All results below come from a machine-learned surrogate that estimates what the named method would give; none is a calculation or measurement. Some random noise has been added.

Property: relaxed adhesion energy (work per area to split the interface, minimized over which surface keeps the impurity); system: Pt(001) on Li2O(110) (antifluorite structure) with 2.3 atoms of S per square nanometre where the two meet (remark: not checked against measurements); ML-predicted r2SCAN value: about 1.01 J/m2.
When the In(101)/C-ended WC(0001) (tungsten carbide structure) interface with 12.1 atoms/nm² of B (remark: this method has passed no lab check, and failed one on pairs that react) is treated with ML-predicted r2SCAN+rVV10, the relaxed interfacial work of separation is 1.0 J/m².
Entry for a dopant-vacancy complex of composition BiSn3V in Si (Fd-3m): ML-predicted HSE06 total complex binding energy (summed formation energies of the neutral constituents minus that of the neutral cluster) = 4.3 eV.
If you need the interstitial binding energy (relative to the existing neutral cluster and a distant neutral interstitial, positive if bound) for the defect in Si (Fd-3m) made by adding the Zr_i defect to a single Ga4V defect, ML-predicted HSE06 gives 2.2 eV.
For the relaxed work of separation (impurity left on the energetically preferred surface) for the Ru(0001)/HfO2(001) (baddeleyite structure) junction incorporating B at 0.54 monolayer coverage (remark: this method failed a lab check: a work of adhesion's change between two substrates), the ML-predicted r2SCAN+rVV10 value is 2.0 J/m².
With ML-predicted HSE06, the pair stabilization energy (energy saved by combining two neutral defects into a neutral complex) for a single Si atom replacing Se and substitutional Bi on the Se site in adjacent positions in the bulk 2H-WSe2 lattice is 0.1 eV.
ML-predicted HSE06 | one H atom in an interstitial position added to a single In4V defect in germanium | interstitial binding energy (relative to the existing neutral cluster and a distant neutral interstitial, positive if bound) | 1.0 eV
The entry for the Ag(111)/tetragonal zirconia-type ZrO2(001) junction incorporating F impurities at 1.1e15 cm⁻² (remark: not checked against measurements) records the ML-predicted r2SCAN relaxed work of separation (impurity left on the energetically preferred surface) as 1.1 J/m².
The ML-predicted HSE06 value of the total complex binding energy (summed formation energies of the neutral constituents minus that of the neutral cluster) for the As2Mg2V cluster in Si is 7.09 eV.
For Cd(0001) on anti-rutile-type Ti2N(110) with S impurities at 3.6e14 cm⁻² where the two meet (remark: this method has passed no lab check, and failed one on pairs that react), the relaxed film-substrate work of separation at the ML-predicted r2SCAN+rVV10 level of theory is 1.10 J/m2.
